Estimates for ideal, clean interfaces

Q: What does estimated r2SCAN+rVV10 give for Pm-3m ScRh3(100) on Pnma SrNbO3(101)?
A: The interfacial work of separation is 3.44 J m-2.

Task: estimate the estimated r2SCAN+rVV10 result for CuGaS₂(101) grown on AlInP₂(100) [zincblende (110)].
Answer: interfacial work of separation 1.18 J m-2

Task: estimate the estimated r2SCAN+rVV10 result for Ag(001)/TiAl-terminated antiperovskite-structured Ti₃AlC(001) (remark: this method has passed no lab check, and failed one on pairs that react).
Answer: interfacial work of separation 2.31 J m-2

Q: What does estimated r2SCAN+rVV10 give for HfSiS(001) grown on W₂B(211)?
A: The interfacial work of separation is 1.78 J m-2.

Q: What does estimated r2SCAN+rVV10 give for CuAu(101)/rhombohedral trifluoride-structured AlF₃(01−12) (remark: this method failed a lab check: a work of adhesion's change between two substrates)?
A: The interfacial work of separation is 0.45 J m-2.

Q: What does estimated r2SCAN+rVV10 give for FeNi₃(111) grown on FeNi(100)?
A: The interfacial work of separation is 4.33 J m-2.

Q: What does estimated r2SCAN+rVV10 give for Pt₂Si₃(10-10) grown on AuI(001) (remark: this method failed a lab check: work of separation)?
A: The interfacial work of separation is 0.33 J m-2.

Task: estimate the estimated r2SCAN+rVV10 result for Sr(10-10) grown on CuAlTe₂(110) (remark: this method failed a lab check: work of separation).
Answer: interfacial work of separation 1.37 J m-2

Task: estimate the estimated r2SCAN+rVV10 result for Pm-3m NbIr3(100) on I4/mmm TiAl3(101).
Answer: interfacial work of separation 5.14 J m-2

Task: estimate the estimated r2SCAN+rVV10 result for P42/mnm RuO2(101) on Immm LiC(011) (remark: this method failed a lab check: work of separation).
Answer: interfacial work of separation 1.72 J m-2

Q: What does estimated r2SCAN+rVV10 give for PtGe₂(010) grown on KBr(100) (remark: this method failed a lab check: work of separation)?
A: The interfacial work of separation is 0.29 J m-2.

Q: What does estimated r2SCAN+rVV10 give for Ta₂C(0001) grown on LaMg₃(111)?
A: The interfacial work of separation is 3.01 J m-2.

Q: What does estimated r2SCAN+rVV10 give for Hf₃Te₂(001) grown on NaBr(100) (remark: this method failed a lab check: work of separation)?
A: The interfacial work of separation is 0.22 J m-2.

Task: estimate the estimated r2SCAN+rVV10 result for Fm-3m PtSn2(110) on R-3c LaAlO3(11-20) (remark: this method failed a lab check: work of separation).
Answer: interfacial work of separation 0.7 J m-2

Task: estimate the estimated r2SCAN+rVV10 result for Ta₅Ge₃(101) grown on PdCoO₂(0001).
Answer: interfacial work of separation 5.12 J m-2

Q: What does estimated r2SCAN+rVV10 give for P63/mmc MnBi(10-10) on I4/mmm Ba2SnO4(001) (remark: this method failed a lab check: work of separation)?
A: The interfacial work of separation is 0.44 J m-2.